Estimates for ideal, clean interfaces

F-43m ZrCoBi(110) on F-43m GaN(110)
functional: ML-r2SCAN+rVV10
work of separation: 2.4 J m-2

I4/mcm Mo5Si3(110) on P-62m Pt2Ge(10-10)
functional: ML-r2SCAN+rVV10
work of separation: 4.03 J m-2